an ML model of a dielectric-dependent hybrid + SOC predicts that the LaAl₀.₇₅Lu₀.₂₅O₃/K₀.₅Na₀.₅NbO₃ heterojunction on K₀.₅Na₀.₅Nb₀.₅Sb₀.₅O₃(001) (remark: this method failed a lab check) has a conduction band discontinuity ΔEc (positive if higher in K₀.₅Na₀.₅NbO₃) of -3.15 eV.

an ML model of a dielectric-dependent hybrid + SOC predicts that NaTaO3/SrHf0.25Sn0.75O3 on GdScO3(001) (remark: this method failed a lab check) has a conduction band discontinuity ΔEc (positive if higher in SrHf₀.₂₅Sn₀.₇₅O₃) of 0.93 eV.

an ML model of a dielectric-dependent hybrid + SOC gives the PbSnO₃/BiSc₀.₇₅In₀.₂₅O₃ heterojunction on CaZrO₃(001) (remark: this method failed a lab check) a conduction band discontinuity ΔEc (positive if higher in BiSc₀.₇₅In₀.₂₅O₃) of 0.73 eV.

an ML model of a dielectric-dependent hybrid + SOC gives the β-Al₀.₇₅In₀.₅Ga₀.₇₅O₃/β-Al₁.₅In₀.₂₅Ga₀.₂₅O₃ heterojunction on β-Al₀.₂₅Ga₁.₇₅O₃(001) (remark: this method failed a lab check) a conduction band discontinuity ΔEc (positive if higher in β-Al₁.₅In₀.₂₅Ga₀.₂₅O₃) of 0.86 eV.

an ML model of a dielectric-dependent hybrid + SOC gives β-In0.25Ga1.75O3/β-Al0.75Ga1.25O3 on β-In0.5Ga1.5O3(010) (remark: this method failed a lab check) a conduction band discontinuity ΔEc (positive if higher in β-Al₀.₇₅Ga₁.₂₅O₃) of 0.84 eV.

an ML model of a dielectric-dependent hybrid + SOC predicts that the BaZrO₃/BiSc₀.₇₅In₀.₂₅O₃ heterojunction on LaScO₃(001) (remark: this method failed a lab check) has a conduction band discontinuity ΔEc (positive if higher in BiSc₀.₇₅In₀.₂₅O₃) of -0.60 eV.

an ML model of a dielectric-dependent hybrid + SOC predicts that Sr0.5Pb0.5ZrO3/SrHf0.5Ti0.5O3 on SrTiO3(001) (remark: this method failed a lab check) has a conduction band discontinuity ΔEc (positive if higher in SrHf₀.₅Ti₀.₅O₃) of -0.47 eV.

an ML model of a dielectric-dependent hybrid + SOC gives the β-AlIn₀.₂₅Ga₀.₇₅O₃/β-Al₀.₂₅In₀.₅Ga₁.₂₅O₃ heterojunction on β-Al₀.₇₅Ga₁.₂₅O₃(010) (remark: this method failed a lab check) a conduction band discontinuity ΔEc (positive if higher in β-Al₀.₂₅In₀.₅Ga₁.₂₅O₃) of -0.99 eV.

an ML model of a dielectric-dependent hybrid + SOC gives the Ba₀.₅Pb₀.₅Hf₀.₅Sn₀.₅O₃/PbSnO₃ heterojunction on Ba₀.₅Sr₀.₅Hf₀.₂₅Sn₀.₇₅O₃(001) (remark: this method failed a lab check) a conduction band discontinuity ΔEc (positive if higher in PbSnO₃) of -1.33 eV.

an ML model of a dielectric-dependent hybrid + SOC gives the β-(Al₀.₂₅Ga₀.₇₅)₂O₃/β-Al₀.₅In₀.₂₅Ga₁.₂₅O₃ heterojunction on β-Al₁.₅Ga₀.₅O₃(001) (remark: this method failed a lab check) a conduction band discontinuity ΔEc (positive if higher in β-Al₀.₅In₀.₂₅Ga₁.₂₅O₃) of -0.29 eV.

an ML model of a dielectric-dependent hybrid + SOC predicts that the CaHfO₃/Sr₀.₅Pb₀.₅Hf₀.₇₅Sn₀.₂₅O₃ heterojunction on SrZrO₃(001) (remark: this method failed a lab check) has a conduction band discontinuity ΔEc (positive if higher in Sr₀.₅Pb₀.₅Hf₀.₇₅Sn₀.₂₅O₃) of -1.23 eV.

an ML model of a dielectric-dependent hybrid + SOC gives the SrZr₀.₂₅Ti₀.₇₅O₃/Ba₀.₅Sr₀.₅TiO₃ heterojunction on KNb₀.₅Sb₀.₅O₃(001) (remark: this method failed a lab check) a conduction band discontinuity ΔEc (positive if higher in Ba₀.₅Sr₀.₅TiO₃) of -0.17 eV.